Compound	Symmetry	Functional	Result
interface between Fe3Pt and 4H-SiC(000-1)	-	ML-DFT (r2SCAN)	interfacial energy per unit area (γ_int) 2.25 J/m^2
platinum containing dissolved sulfur at 500 kelvin	-	ML-DFT (r2SCAN)	grain boundary segregation free energy -1.25 eV
orthorhombic Sr8ZnSi3Au24	Imm2	ML-DFT (r2SCAN)	ΔH_f -0.59 eV atom⁻¹
(10-11)-oriented hexagonal Tb2Pt3Pd surface	P63/mmc	ML-RPBE	RPBE adsorption energy of O -1.25 eV